formula & method & remark & φ$_{Bn}$ [eV] \\
\hline
Ta$_3$B$_4$–BAs (001) interface & ML-r²SCAN with HSE06 band edges & this method failed a lab check & 1.30 \\